Estimates from a network trained on simulations for possibly hypothetical materials (not first-principles results).

Formula, Symmetry, System, Method, Remark, Result
RbHfF5, Cmce, Fe on Hf's site, ML-r²SCAN with HSE06 band edges, further charges may be stable, transition level above valence band (+1/0) 1.96 eV
Ba3SrY5Ga24, P-31m, -, ML-r2SCAN, -, energy of formation -0.53 eV/atom
Ge2PtO6, Pnnm, (010) surface, ML-r2SCAN, -, ionization energy 7.62 eV
AgZn2AlTeS3, Pmn2_1, -, ML-r2SCAN, -, electronic permittivity by r2SCAN 5.99
Rb(BF4)2, C2/m, -, ML-r²SCAN+rVV10, -, energy of formation -2.88 eV/atom
LuLaO3 (11-20) surface, P6_3cm, -, ML-r2SCAN, -, surface energy 0.88 J/m2
amorphous Si52Al32La16 oxide, -, -, ML-HSE06, a learned potential made the glass, estimated gap with tail states 5.64 eV
"P-3m1 Pr2O3(0001) on Pbam PbZrO3(001), fit 2", -, -, ML-r²SCAN+rVV10, this method failed a lab check, work of separation 1.51 J/m²
amorphous 74TiO2·12.5SiO2·9.4GeO2·4.2La2O3, -, -, ML-r²SCAN+rVV10, a learned potential made the glass, formation energy -3.17 eV/atom
Pb2P3O10, Cm, (010) surface, ML-r2SCAN, -, work function 7.02 eV
PtO2, R-3m, -, ML-HSE06, -, electronic permittivity 6.38
BaZn2Si2O7, Cmcm, -, ML-r²SCAN+U and HSE06, -, static permittivity 8.3
Sc4Ni2Ga5, P2/m, -, ML-r2SCAN, -, energy of formation -0.56 eV/atom
K2Y2HfSe6, C2/m, -, ML-r²SCAN+rVV10, -, hole mass 0.64 m_e
Ag2Au12Se7, C222, -, ML-r²SCAN+rVV10, -, energy of formation -0.02 eV/atom
ScAlSe3, R3m, Se on the Al site (SeAl), ML-r²SCAN+rVV10 with HSE06 band edges, further charges may be stable, transition level above valence band (+1/0) 0.43 eV
PdMoO4, C2/c, "(101) surface, from the bulk band edges", ML-r2SCAN, -, ionization energy 6.72 eV
tetragonal Ta3B2(100)/orthorhombic Sr2PdO3(001) Schottky contact, -, -, ML-r²SCAN+rVV10 with HSE06 band edges, this method failed a lab check, electron barrier 0.45 eV
hexagonal chromium antimonide (10-11) deposited on tetragonal dihafnium silicide (101), -, -, ML-r²SCAN+rVV10, this method failed a lab check, work of separation 3.01 J/m²
NaRbV2O6, C2/c, -, ML-HSE06, -, estimated band gap 4.74 eV
"GaAs0.1875Sb0.8125/Al0.6875Ga0.3125As heterojunction, (001) orientation, at the in-plane lattice constant of GaAs", -, -, ML-HSE06 + spin-orbit coupling, this method failed a lab check, hole barrier from the first layer into the second 1.40 eV
hexagonal Ti2AlC(0001) deposited on tetragonal CsAgO(100), -, -, ML-r²SCAN+rVV10, this method failed a lab check, work of separation 2.91 J/m²
Ca3SnTe4, P4/mmm, -, ML-r²SCAN+rVV10, -, mean electron mass 0.158 m_e
Ba5Ta4O15, P-3m1, Mo atom occupying a Ta lattice site (MoTa), ML-r²SCAN with HSE06 band edges, further charges may be stable, transition level above valence band (+1/0) 3.56 eV